Machine-learning estimates, not calculations

## TaS3(10-1)/VRh3(110) junction
ML-r2SCAN+rVV10 results
ideal work of separation: 2.01 J/m2

## ScSe(100)/NaYS2(10-14) junction
ML-r2SCAN+rVV10 results
remark: this method failed a lab check: work of separation
ideal work of separation: 1.19 J/m2

## Hf3AlN(001)/TbZn(110) junction
ML-r2SCAN+rVV10 results
ideal work of separation: 2.71 J/m2

## Cr3C2(101)/ZnGeP2(101) junction
ML-r2SCAN+rVV10 results
remark: this method failed a lab check: work of separation
ideal work of separation: 2.53 J/m2

## Fm-3m ScB12(111) on P-6m2 WN(0001)
ML-r2SCAN+rVV10 results
ideal work of separation: 7.06 J/m2

## InSbS3(001)/BiCuS2(001) junction
ML-r2SCAN+rVV10 results
ideal work of separation: 0.26 J/m2

## Pm-3m ZrIr3(100) on P21/c SrNb2O6(011)
ML-r2SCAN+rVV10 results
remark: this method failed a lab check: work of separation
ideal work of separation: 1.08 J/m2

## Cmcm FeAl6(001) on R-3m PdCoO2(01-15)
ML-r2SCAN+rVV10 results
ideal work of separation: 3.93 J/m2

## HoTl(110)/HfW2(111) junction
ML-r2SCAN+rVV10 results
ideal work of separation: 3.59 J/m2

## HfSi2(021)/ThGe(100) junction
ML-r2SCAN+rVV10 results
ideal work of separation: 1.83 J/m2

## hexagonal Co(0001)/Y3TaO7(110) junction
ML-r2SCAN+rVV10 results
remark: this method failed a lab check: work of separation
ideal work of separation: 1.55 J/m2

## Ti3O(0001)/Hf2S(0001) junction
ML-r2SCAN+rVV10 results
ideal work of separation: 3.97 J/m2

## Ta(110)/KYS2(10-14) junction
ML-r2SCAN+rVV10 results
remark: this method failed a lab check: work of separation
ideal work of separation: 1.29 J/m2

## InTe(111)/Cu3Au(110) junction
ML-r2SCAN+rVV10 results
ideal work of separation: 1.8 J/m2

## KHoS2(0001)/GaS(0001) junction
ML-r2SCAN+rVV10 results
ideal work of separation: 0.19 J/m2

## MoN(10-10)/ThOTe(001) junction
ML-r2SCAN+rVV10 results
remark: this method failed a lab check: work of separation
ideal work of separation: 0.67 J/m2

## Hf5Ge3(10-10)/SrRuO3(010) junction
ML-r2SCAN+rVV10 results
ideal work of separation: 4.92 J/m2

## P-3m1 BaMg2Sb2(0001) on Pbcn MgNb2O6(100)
ML-r2SCAN+rVV10 results
ideal work of separation: 1.55 J/m2

## TiTe2(0001)/MnIr(112) junction
ML-r2SCAN+rVV10 results
ideal work of separation: 1.52 J/m2

## CaZn2P2(0001)/MgI2(0001) junction
ML-r2SCAN+rVV10 results
ideal work of separation: 0.3 J/m2

## Pt6Si5(001)/BAs(110) junction
ML-r2SCAN+rVV10 results
remark: this method failed a lab check: work of separation
ideal work of separation: 2.31 J/m2

## Li(110)/InTaO4(010) junction
ML-r2SCAN+rVV10 results
remark: this method failed a lab check: work of separation
ideal work of separation: 2.41 J/m2

## CoGe(001)/BaCu2O2(001) junction
ML-r2SCAN+rVV10 results
remark: this method failed a lab check: work of separation
ideal work of separation: 2.23 J/m2

## Pm-3m LaZn(111) on C2/m Ta2Te3(20-1)
ML-r2SCAN+rVV10 results
ideal work of separation: 1.33 J/m2